| Compound | Space group | Functional | Electronic permittivity |
|---|---|---|---|
| AlYO2(O2) | Cm, #8 | ML-DFT-HSE06 | 3.3 |
| Ba7Ca2As4SeO6 | P212121 | ML-DFT-r2SCAN | 6.0 |